Machine-learning estimates, not calculations

Si-site Bi with an adjacent Si vacancy [-2] in silicon was studied in estimated HSE06, where its migration enthalpy equals 1.78 eV.

Within ML-estimated r2SCAN, Hf migration by the interstitial mechanism in ZnS (F-43m) (zinc-blende, charge +2) is found to have a migration energy of 1.29 eV.

Te_int carrying total charge +2 in SnO2 (P42/mnm) (rutile) was studied in ML-predicted r2SCAN, where its activation energy for migration equals 1.07 eV.

Interstitial Ti diffusion in ZrO2 (P21/c) (monoclinic, charge +3) was studied in ML-predicted HSE06, where its migration barrier equals 2.37 eV.